# Values estimated by a neural network for materials that may not exist (not calculations)

ML-evGW0 gives Cd2ZnSe2S (Cmc21) an estimated E_gap of 2.45 eV.
ML-DFT-HSE06 gives Np4PuS10 (I4/m) an estimated E_gap of 1.27 eV.
ML-DFT-HSE06 predicts that Na8As2Se (Immm) has an estimated E_gap of 0.99 eV.
ML-DFT-HSE06 gives Na2Cd(HVO3)2 (P212121) an estimated E_gap of 4.75 eV.
ML-DFT-HSE06 gives Na2Cr3N6 (P6322) an estimated E_gap of 0.07 eV.
ML-DFT-HSE06 gives K2AgGaF6 (R-3) an estimated E_gap of 4.59 eV.
ML-DFT-HSE06 gives Rb2Ba2O3 (Pm-3m) an estimated E_gap of 2.10 eV.
ML-DD-r2SCANH predicts that YTa3O9 (P21/m) has an estimated E_gap of 5.61 eV.
ML-DFT-HSE06 predicts that BiAuMo2O8 (C2/m) has an estimated E_gap of 2.90 eV.
ML-DFT-HSE06 predicts that Cu6Ni6TeO17 (C2/c) has an estimated E_gap of 1.03 eV.
ML-DFT-HSE06 predicts that Li5Cd2GaGe2O10 (P21) has an estimated E_gap of 4.07 eV.
ML-DFT-HSE06 gives Bi2Sr8O11 (P-1) an estimated E_gap of 3.19 eV.